Machine-learning estimates, not calculations

tetragonal MnPt(001) on a tetragonal Sr2TiO4(001) substrate by ML-estimated r²SCAN+rVV10 (remark: this method failed a lab check: work of separation) => work of separation 1.44 J/m²
tetragonal Mo2B(001) on a cubic NaBr(100) substrate by ML-estimated r²SCAN+rVV10 (remark: this method failed a lab check: work of separation) => work of separation 0.58 J/m²
rhombohedral KErTe2(10-14) on a monoclinic Cu2SiSe3(010) substrate by ML-estimated r²SCAN+rVV10 => work of separation 0.46 J/m²
cubic ZrOS(100) on a tetragonal HfO2(001) substrate by ML-estimated r²SCAN+rVV10 => work of separation 2.04 J/m²
Cu(001) on WO3(−101) (monoclinic tungsten trioxide structure) by ML-estimated r²SCAN+rVV10 (remark: this method failed a lab check: a work of adhesion's change between two substrates) => work of separation 0.92 J/m²
orthorhombic Zr2Se(100) on a tetragonal VNi3(101) substrate by ML-estimated r²SCAN+rVV10 => work of separation 3.29 J/m²
orthorhombic YSi(010) on a tetragonal HfSiO4(100) substrate by ML-estimated r²SCAN+rVV10 (remark: this method failed a lab check: work of separation) => work of separation 1.02 J/m²
hexagonal Be(0001) on an orthorhombic Ag3Sn(001) substrate by ML-estimated r²SCAN+rVV10 => work of separation 1.7 J/m²
P63/mmc Be(10-10) on Pm-3m YbIn(110) by ML-estimated r²SCAN+rVV10 => work of separation 2.3 J/m²
tetragonal MoSi2(101) on a hexagonal InGaO3(10-10) substrate by ML-estimated r²SCAN+rVV10 (remark: this method failed a lab check: work of separation) => work of separation 1.6 J/m²
tetragonal Mo2N(101) on a tetragonal BaCu2O2(100) substrate by ML-estimated r²SCAN+rVV10 (remark: this method failed a lab check: work of separation) => work of separation 2.55 J/m²
cubic Cu(111) on a hexagonal YCu5(0001) substrate by ML-estimated r²SCAN+rVV10 => work of separation 3.46 J/m²
Re(0001)/Ni2B(112) interface by ML-estimated r²SCAN+rVV10 (remark: this method has passed no lab check, and failed one on pairs that react) => work of separation 4.99 J/m²
Ca(001)/KCl(110) interface by ML-estimated r²SCAN+rVV10 (remark: this method failed a lab check: a work of adhesion's change between two substrates) => work of separation 0.48 J/m²
C2/c LaNbO4(110) on P63/mmc InGaO3(0001) by ML-estimated r²SCAN+rVV10 => work of separation 1.59 J/m²
Cu(001)/CaTiO3(100) interface by ML-estimated r²SCAN+rVV10 (remark: this method failed a lab check: a work of adhesion's change between two substrates) => work of separation 1.05 J/m²